Estimates, from a fitted model

# ML-estimated lattice parameter [Å]
Pd21B6Sb2 (Fm-3m) | 8.00
Zn0.365Al0.0091Ga0.4439S (F-43m) | 4.798
CsLu3Cl10 (P6_3mc) | 9.20
CeNi4Si12 (Im-3) | 7.29
TiNiFe (F-43m) | 5.818
BrSm4NO4 (I4_1/a) | 6.87
CuSe3Cl (R-3m) | 8.60
Al4V2Er (I4/mmm) | 6.95
SrZnSn (P4/nmm) | 4.628
Cr5H8Cl4 (I-4) | 6.101
LaAgHgAs2 (P-3m1) | 4.421
LuNiVF (P4/nmm) | 4.378
Ni0.96Zn0.04O (Fm-3m) | 4.342
Li2CaMg2Ge2 (R-3m) | 4.469
TiCdSn (P-62m) | 5.729
ZnNi2.82Rh0.18B0.978 (Pm-3m) | 8.21
HfPt2Tl (Fm-3m) | 6.35
CdPdF4 (P4/mmm) | 5.244
CeScIn (P-62m) | 5.873
Ti0.46Co0.5In0.54Pb0.5O3 (P4mm) | 4.252
Zr(CuGe)6 (P6/mmm) | 5.386
PdRh2 (Fm-3m) | 3.725
NbMg3 (Pm-3m) | 4.180
Mn2.75O0.25FeN0.87 (Pm-3m) | 3.954
ScBi2BrO4 (P4/mmm) | 3.781
Gd3GaC0.92Ni0.08 (Pm-3m) | 5.263
TiAgSn2 (P4/mmm) | 4.050
Ca2Cu3Br2O4 (I4/mmm) | 4.728
LiSnFe2 (Fm-3m) | 6.103
In4FeO6 (P4/mnc) | 7.90
TiGaRh (P-62m) | 6.113
SrCo4As12 (Im-3) | 8.52